Compound; Symmetry; Functional; Result
W3MoS8; P-6m2; ML-r2SCAN+rVV10; average linear thermal expansion coefficient at room temperature 6.8 ppm/°C
Ni2AlC; P63/mmc; ML-r2SCAN, quasi-harmonic to first order; r²SCAN orientation-averaged coefficient of linear thermal expansion at room temperature 9.7 ppm/°C